ML-DFT-HSE06 gives M′-type SmTaO4 a high-frequency dielectric constant ε_∞ of 4.08.
ML-r²SCAN+U gives LiCu3Gd2O6 (P63/mcm) a high-frequency dielectric constant ε_∞ of 4.71.
ML-r²SCANh predicts that ordered Cs0.5Na0.5Al0.5In0.5Se2 (P-1) has a high-frequency dielectric constant ε_∞ of 4.23.
ML-DFT-HSE06 gives RbKSn2O3 (I4/mmm) a high-frequency dielectric constant ε_∞ of 4.16.
ML-DFT-r2SCAN gives CuMg14BS16 (I-42m) an electronic contribution to the dielectric constant from r2SCAN of 4.14.
ML-r²SCANh predicts that SmPS3 (C2/c) has a high-frequency dielectric constant ε_∞ of 5.55.
ML-DFT-HSE06 predicts that AsPTe3 (Ima2) has a high-frequency dielectric constant ε_∞ of 12.4.
ML-r²SCAN and r²SCAN+rVV10 gives half-Heusler LaPdBi a high-frequency dielectric constant ε_∞ of 19.3.
ML-r²SCANh gives BaSn6As8P8 (I4/mmm) a high-frequency dielectric constant ε_∞ of 12.0.
ML-DFT-HSE06 predicts that CaMg3TiN4 (Cm) has a high-frequency dielectric constant ε_∞ of 5.21.
ML-DFT-r2SCAN gives GaGe3N5 (P63/m) a high-frequency dielectric constant ε_∞ of 4.91.
ML-DFT-r2SCAN gives La4As2O4S5 (P1) a high-frequency dielectric constant ε_∞ of 5.82.
ML-DFT-r2SCAN gives RbClO3 (P213) a high-frequency dielectric constant ε_∞ of 2.33.
ML-DFT-HSE06 gives Ba2LuH3O2 (Cccm) a high-frequency dielectric constant ε_∞ of 3.81.
ML-DFT-HSE06 gives La2SeF4 (R-3m) a high-frequency dielectric constant ε_∞ of 3.92.
ML-DFT-r2SCAN predicts that Zn7PbSi8Sb4As12 (P1) has an electronic contribution to the dielectric constant from r2SCAN of 13.7.
ML-r²SCAN and r²SCAN+rVV10 gives Sr5As2S2 (C2/m) a high-frequency dielectric constant ε_∞ of 5.76.
ML-DFT-r2SCAN predicts that Mg3NiSi4P8 (C2) has an electronic contribution to the dielectric constant from r2SCAN of 10.4.
ML-r²SCAN and r²SCAN+rVV10 gives Rb3TaS4 (Pnma) a high-frequency dielectric constant ε_∞ of 3.48.
ML-DFT-r2SCAN gives In5Te6Au5S4 (P-1) an electronic contribution to the dielectric constant from r2SCAN of 9.5.
ML-DFT-HSE06 gives Mg2InI5 (I4/mcm) a high-frequency dielectric constant ε_∞ of 4.74.
ML-DFT-r2SCAN predicts that C4H10NO5P (P-1) has a high-frequency dielectric constant ε_∞ of 2.39.
ML-HSEsol predicts that CaMnSiS4 (Pmn21) has a high-frequency dielectric constant ε_∞ of 4.80.
ML-DFT-HSE06 gives ordered Li2Se0.5S0.5 (P4mm) a high-frequency dielectric constant ε_∞ of 3.85.
ML-DFT-HSE06 gives Sr2MgAs2 (Cmc21) a high-frequency dielectric constant ε_∞ of 7.32.
ML-r²SCAN+U and HSE06 predicts that Lu6MnCo3Pb2O18 (P21/c) has a high-frequency dielectric constant ε_∞ of 5.49.
ML-DFT-PBEsol gives La3ScO6 (R-3) a high-frequency dielectric constant ε_∞ of 4.48.
ML-DFT-r2SCAN predicts that Zn2TiSnN4 (Pmn21) has an electronic contribution to the dielectric constant from r2SCAN of 6.75.
ML-DFT-HSE06 gives La3FeGaTe7 (P63) a high-frequency dielectric constant ε_∞ of 8.9.
ML-DFT-HSE06 gives ScAsO4·H2O (P-1) a high-frequency dielectric constant ε_∞ of 2.97.
ML-DFT-r2SCAN gives Y9V4MoO23 (Pm) a high-frequency dielectric constant ε_∞ of 5.48.
ML-DFT-HSE06 gives Mg2CdZnSe4 (I-42m) a high-frequency dielectric constant ε_∞ of 5.07.